{"formula": "R-3m KLuS2(0001) grown on P63mc InN(10-10)", "xc": "ML-r²SCAN+rVV10 with HSE06 band edges", "valence offset (film less substrate) [eV]": 1.02}
{"formula": "P63/mmc Zr2N2S(0001) on F-43m InP(100), fit 2", "xc": "ML-r²SCAN+rVV10 with HSE06 band edges", "valence offset (film less substrate) [eV]": -0.57}